# A fitted model's guesses

BaAu₄Sn₁₂(100) slab (Im3̄); ML-DFT (r2SCAN); work function φ 4.13 eV
La₃IrIn(010) slab (P2₁/m); ML-DFT (r2SCAN); work function φ 2.89 eV